# Approximate values from a learned model for possibly hypothetical materials

[ML-r2SCAN+rVV10] Ag(001)/rock salt-structured TiN(110) (remark: this method failed a lab check): reversible work per unit area to separate the interface into two free surfaces = 1.98 J m-2
[ML-r²SCAN] amorphous Si42La39Al19 oxide (remark: a learned potential made the glass): E_form = -3.32 eV atom⁻¹
[ML-r2SCAN+rVV10 with HSE06 band edges] cubic In₂O₃(110) with a cubic MgPd(100) overlayer (remark: this method failed a lab check): Schottky barrier Φn = -0.34 eV
[ML-GGA-PBEsol] TmHfN2 in Fd-3m (remark: 4f levels left out): predicted electronic band gap = 0.00 eV
[ML-r²SCAN] ThTi7O16 in P4/nmm: predicted electronic band gap = 2.50 eV
[ML-r²SCAN] InAl2As3 in Cc: ε(0) = 11.4
[ML-r²SCAN] NpCsSbO₆ in Imma, No. 74, at 300 K: lattice thermal conductivity κ_pure of isotopically pure material = 3.8 W/m-K
[ML-r2SCAN+rVV10] Sr12Ca3La6Sc10Al5 in R3m, (11-20) surface: work function = 2.78 eV
[an ML model of a learned potential] melt-quenched amorphous Ge-As (11 at.% As, balance Ge): ρ_mass = 4.89 g/cm3
[ML-r²SCAN] WPdAu in P4/nmm, (112) surface: work function = 4.82 eV
[ML-r2SCAN with hybrid band edges] 1L MoTe₂ with a Ba₀.₉Al₀.₁O₁.₀₅ overlayer (remark: a learned potential made the glass; this method failed a lab check): ΔEc (Ba₀.₉Al₀.₁O₁.₀₅ relative to MoTe₂) = 2.45 eV
[ML-r2SCAN+rVV10] melt-quenched amorphous Ge-S-Te-Si (33 at.% S, 12 at.% Te and 10 at.% Si, balance Ge) (remark: a learned potential made the glass): E_form = -0.15 eV atom⁻¹
[an ML model of a dielectric-dependent hybrid + spin-orbit coupling] Sr0.5Ca0.5HfO3/KNbO3 on SrTiO3(001) (remark: this method failed a lab check): conduction band offset of KNbO₃ with respect to Sr₀.₅Ca₀.₅HfO₃ = -3.24 eV
[an ML model of a dielectric-dependent hybrid + spin-orbit coupling] Y₀.₅La₀.₅InO₃–YLuO₃ heterointerface, coherently strained to (001)-oriented SrHfO₃ (remark: this method failed a lab check): valence band offset of La₀.₅Y₀.₅InO₃ with respect to YLuO₃ = -0.25 eV
[ML-r²SCAN] Li₃Ti₃As₅Co₈Si₈ in Pmm2, No. 25: formation energy = -0.54 eV atom⁻¹
[ML-HSE] Pt₂CsS₄ in P2₁/m, No. 11: high-frequency dielectric constant = 6.44